Output of a DFT surrogate for possibly hypothetical materials:

ML-PBEsol gives the (001) surface of Sc3Zn6Ag2Au10 [I4/mmm] a surface energy σ of 1.08 J/m^2. ML-r²SCAN predicts that the orthorhombic LaNi2Ga3(110) surface [Cmcm, orthorhombic] has a surface energy σ of 1.30 J/m^2.